Machine-learning estimates, not calculations

Compound, Symmetry, System, Method, Result
SiC, P63mc, "S migration by the vacancy mechanism, 4H, on Si's site, paired with a vacancy of Si, charge 0", ML-DFT-r2SCAN, migration barrier 5.19 eV
diamond cubic Si, Fd-3m, pair made of a substitutional Pt atom and a Si interstitial, ML-predicted DFT-HSE06, pair binding energy for neutral defects (positive = bound) 2.51 eV
cubic GaAs, -, pair made of a Ga-on-As antisite and Ta replacing Ga, ML-estimated DFT-HSE06, pair binding energy for Ga(As)^{-} + Ta(Ga)^{+} → (Ga(As)-Ta(Ga))^{0} (positive = bound) 1.66 eV
cubic C, Fd-3m, pair made of a vacancy and the Na interstitial, ML-predicted DFT-HSE06, pair binding energy for neutral defects (positive = bound) 7.33 eV